Ge0.875Si0.125/Ge0.78125Si0.21875 heterojunction on a (001) Si substrate by ML-HSE06 with spin–orbit coupling -> estimated bandgap of Si0.125Ge0.875 0.532 eV